Q: What does ML-r²SCAN+rVV10 give for Co (0001) in contact with Sr₂TiO₄ (001) (K2NiF4 structure)?
A: The equilibrium interfacial distance d0 is 2.5 Å.

Q: What does ML-r2SCAN meta-GGA give for tetragonal InTi₂FeIr₂Al₂ in P4̄m2?
A: The elastic tensor component C44 is 108 GPa.